Compound; Functional; Remark; Result
film of orthorhombic Bi₂O₂S (011) on SiO₂ (100) (P4₁2₁2); ML-r2SCAN+rVV10 with HSE06 band edges; -; conduction band offset (Bi₂O₂S relative to SiO₂) -3.66 eV
Pm-3m CsPbCl3(100) on Pnma SrGd2O4(001); ML-r2SCAN+rVV10 with HSE06 band edges; 4f levels left out; conduction band offset (CsPbCl₃ relative to SrGd₂O₄) -1.87 eV
I-4 ZnGa2Se4(100) on Pbam Bi2Al4O9(100); ML-r2SCAN+rVV10 with HSE06 band edges; -; conduction band offset (ZnGa₂Se₄ relative to Bi₂Al₄O₉) -2.30 eV
film of hexagonal AlN (10-10) on cubic YNiBi (110); ML-r2SCAN+rVV10 with HSE06 band edges; -; conduction band offset (AlN relative to YNiBi) 2.36 eV
film of hexagonal InGaO₃ (0001) on orthorhombic Sr₃GeO (100); ML-r2SCAN+rVV10 with HSE06 band edges; -; conduction band offset (InGaO₃ relative to Sr₃GeO) -1.47 eV
film of tetragonal Cu₂HgSiTe₄ (001) on L-Mg₂NF (001); ML-r2SCAN+rVV10 with HSE06 band edges; -; conduction band offset (Cu₂HgSiTe₄ relative to Mg₂NF) -1.91 eV
film of columbite CaNb₂O₆ (100) on orthorhombic Sr₃Sn₂O₇ (100); ML-r2SCAN+rVV10 with HSE06 band edges; -; conduction band offset (CaNb₂O₆ relative to Sr₃Sn₂O₇) 0.61 eV
film of orthorhombic KCuO₂ (110) on perovskite SrBiO₃ (010); ML-r2SCAN+rVV10 with HSE06 band edges; -; conduction band offset (KCuO₂ relative to SrBiO₃) 0.19 eV
film of trigonal CaCd₂P₂ (0001) on tetragonal CuGaS₂ (101); ML-r2SCAN+rVV10 with HSE06 band edges; -; conduction band offset (CaCd₂P₂ relative to CuGaS₂) -0.01 eV
film of tetragonal Cu₂CdSnS₄ (001) on rhombohedral La₄Ti₃O₁₂ (10-14); ML-r2SCAN+rVV10 with HSE06 band edges; -; conduction band offset (Cu₂CdSnS₄ relative to La₄Ti₃O₁₂) -1.49 eV
film of rhombohedral Sb₂Te₃ (0001) on hexagonal SrTa₄O₁₁ (11-20); ML-r2SCAN+rVV10 with HSE06 band edges; -; conduction band offset (Sb₂Te₃ relative to SrTa₄O₁₁) -2.04 eV
Immm Li2PdO2(001) on P63/mmc WSe2(0001); ML-r2SCAN+rVV10 with HSE06 band edges; -; conduction band offset (Li₂PdO₂ relative to WSe₂) 1.52 eV